Machine-learning estimates, not calculations

Compound & Method & Work of separation [J/m²] \\
\hline
tetragonal lutetium orthovanadate (110) grown on monoclinic magnesium tungstate (010) & estimated r2SCAN+rVV10 & 0.5 \\